At the ML-DFT (r2SCAN) level, InAl2BP4 (space group Pccn, No. 56) shows an average linear thermal expansivity at room temperature of 4.5 10⁻⁶/K.
At the ML-HSE06 + spin-orbit coupling level, In0.5Al0.25Ga0.25As/AlAs0.375P0.625 on a (110) Ge substrate (remark: this method failed a lab check) shows a barrier height for electrons going from In0.5Al0.25Ga0.25As to AlAs0.375P0.625 of 0.04 eV.